Machine-learning estimates, not calculations

We ran surrogate r2SCAN+rVV10 on F-43m InSb(110) on P-4m2 AlInP2(112) [zincblende (110)] and found that its work of separation per unit area is 0.72 J/m^2.
When the Cu₂ZnSnS₄ (001)/Cu₃NbSe₄ (100) interface is calculated with surrogate r2SCAN+rVV10, the work of separation per unit area is 1.16 J/m^2.
We ran surrogate r2SCAN+rVV10 on the Lu (101̄1)/Re (0001) interface and found that its work of separation per unit area is 3.87 J/m^2.
When the t-HfO₂ (001)/WS₂ (0001) interface is calculated with surrogate r2SCAN+rVV10, the work of separation per unit area is 0.35 J/m^2.